crystal; space group; theory; remark; result
Zr₂Sc₂Ti₅Mn₄Mo; P4/mmm, no. 123; ML-DFT-r2SCAN; -; rms Fermi velocity ⟨v_F²⟩^(1/2) 2.29 ×10⁵ m/s
hexagonal Ta₂AlC(0001) on orthorhombic calcium zirconate (001); -; ML-r2SCAN+rVV10 with HSE06 band edges; this method failed a lab check; Schottky barrier height for holes 4.71 eV